Learned estimates of DFT results (not calculations).

Formula & Functional & Remark & Electron barrier [eV] \\
\hline
SiO₂(001) [P4₁2₁2] with a WC(101̄1) [P6̄m2] overlayer & ML-r2SCAN+rVV10 with HSE06 band edges & this method failed a lab check & 3.29 \\